Rough figures, taken from calculations and perturbed at random

formula; space group; system; method; remark; result
wurtzite ZnO; P63mc; Ag on the Zn sublattice as a nearest neighbour of a single Ga atom replacing Zn; approximate HSE06; -; binding energy of the 0 complex 0.26 eV
C; Fd-3m; C vacancy beside Sn replacing a C atom; approximate HSE06; -; binding energy (positive if they attract) (Sn_C(0) + v_C(0) → Sn_C–v_C(0)) 9.21 eV
zinc-blende AlAs; -; O_As substitutional defect and the Be-on-Al substitution side by side; approximate HSE06; -; binding energy when E_F lies at the conduction band's bottom -0.22 eV
GeO2; -; Pd interstitial in charge state 0, rutile; approximate r2SCAN; -; rate-limiting migration barrier (along [0 0 1]) 0.17 eV
hafnon, HfSiO4; -; complex of Al replacing a Si atom and an Al_Si substitution; approximate HSE06; "the host may rearrange around Al_Si–Al_Si(+2); the host may rearrange around Al_Si–Al_Si(+1)"; CBM-referenced depth of ε(+2/+1) 7.74 eV
SnO2; P42/mnm; +3 state of P_int, rutile; approximate r2SCAN; At the lowest form or the saddle a carrier is only weakly bound, and spreads over much of the supercell; migration barrier (along [0 0 1]) 1.66 eV
α-quartz SiO2; -; N on the O sublattice next to one Ga atom in place of a host Si atom; approximate HSE06; -; stabilization energy of the pair in Ga_Si(0) + N_O(0) → Ga_Si–N_O(0) 1.54 eV
HfZrO4; Pc; nearest-neighbor pair of La at a Hf site and an Al atom occupying a Hf site, an ordered alloy; approximate HSE06; "the host may rearrange around Al_Hf–La_Hf(+2); the host may rearrange around Al_Hf–La_Hf(+1)"; (+2/+1) level measured from the valence band maximum -0.16 eV
α-Al2O3; -; substitutional Hf on the Al sublattice paired with substitutional Hf on the Al sublattice; approximate HSE06; -; binding energy associated with Hf_Al(0) + Hf_Al(0) → Hf_Al–Hf_Al(0) 1.6 eV
wurtzite AlN; P63mc; Ga_Al-Sc_Al pair; approximate HSE06; at or just beyond a band edge in HSE06; transition level above valence band (0/-1) 5.24 eV
zinc-blende GaP; -; complex of a silicon atom occupying a gallium site and a V_Ga vacancy; approximate HSE06; "Si_Ga–v_Ga can rearrange into a lower defect; v_Ga can rearrange into a lower defect"; equilibrium binding energy at the valence band's top 0.06 eV
3C-SiC; -; Al_Si-O_C complex; approximate HSE06; Al_Si(0) may not be converged; pair binding energy for a Fermi level at the valence band's top 1.6 eV
GaN; P63mc; migration of interstitial manganese, wurtzite, charge +2, unpaired electrons: 5; approximate r2SCAN; -; migration barrier (within the (0 0 1) plane) 1.31 eV
monoclinic HfO2; -; O_i interstitial; approximate HSE06; -; transition level above valence band (+1/0) 0.62 eV
BAs; F-43m; -1 state of interstitial Au atoms, zinc-blende; approximate r2SCAN; -; hopping barrier for long-range diffusion (within the (1 1 -1) plane) 2.19 eV
diamond cubic Si; Fd-3m; Bi_Si substitutional defect as a nearest neighbour of B substituting for Si; approximate HSE06; -; complex binding energy with E_F at the conduction band's bottom 0.68 eV
β-Ga2O3; C2/m; Li interstitial and Zn at a site normally held by Ga side by side; approximate HSE06; -; binding energy (positive if they attract) (Zn_Ga(+1) + Li_i(+1) → Zn_Ga–Li_i(+2)) 0.09 eV
bixbyite In2O3; -; N-on-O substitution directly beside Zn on the In sublattice; approximate HSE06; -; binding energy (positive if they attract) (N_O(+2) + Zn_In(-1) → N_O–Zn_In(+1)) 1.85 eV
InP; F-43m; interstitial Hf diffusion, zinc-blende, charge +2; approximate r2SCAN; -; migration barrier (in all three dimensions) 1.36 eV
h-BN; P63/mmc; Al on B's site next to C on N's site; approximate HSE06; -; neutral binding energy -0.17 eV
beta-Si3N4; P63/m; Ge on Si's site next to a vacancy of Si; approximate HSE06; "Ge_Si–v_Si can rearrange into a lower defect; v_Si can rearrange into a lower defect"; binding energy (positive if they attract) (Fermi level at mid-gap) 0.11 eV
bixbyite Y2O3; -; extra H atom between lattice sites in the first coordination shell of the H_i defect; approximate HSE06; -; binding energy (Fermi level at the conduction band's bottom) -0.39 eV
MoS2; P63/mmc; +1 state of interstitial Fe atoms, bulk 2H, unpaired electrons: 3; approximate r2SCAN; -; migration barrier (within the (0 0 1) plane) 0.23 eV
zircon, ZrSiO4; -; nearest-neighbour pair of F occupying one O site and the V_Zr defect; approximate HSE06; v_Zr(-4) may not be converged; binding energy for F_O(+1) + v_Zr(-4) → F_O–v_Zr(-3) 2.31 eV
hexagonal La2O3; P-3m1; complex of germanium in place of one lanthanum atom and a Zr_La substitution; approximate HSE06; -; energy gain upon Ge_La(+1) + Zr_La(+1) → Ge_La–Zr_La(+2) 0.25 eV
baddeleyite (ZrO2); -; nearest-neighbour pair of the F_O substitutional defect and N on the O sublattice; approximate HSE06; F_O–N_O(+5) may not be converged; transition level above valence band (+5/+3) 1.17 eV
B1 MgO; -; Ti occupying one Mg site and the O monovacancy side by side; approximate HSE06; -; binding energy for E_F pinned at the conduction band's bottom 0.71 eV
CaF2; Fm-3m; Cu atom at an interstitial site with charge +1, fluorite-type; approximate r2SCAN; -; kinetic barrier to long-range diffusion (in all three dimensions) 1.58 eV
rhombohedral perovskite LaAlO3; -; first-neighbour pair formed by a single La vacancy and a single O vacancy; approximate HSE06; -; -1/-2 thermodynamic level (from VBM) 4.13 eV
zinc-blende CdTe; -; P at a Te site next to a Te vacancy; approximate HSE06; the host may rearrange around P_Te–v_Te(-1); ε(+1/-1) above the valence band maximum 1.06 eV
diamond-cubic Ge; Fd-3m; B replacing a Ge atom paired with substitutional Si on the Ge sublattice; approximate HSE06; -; E_B (neutral) 0.25 eV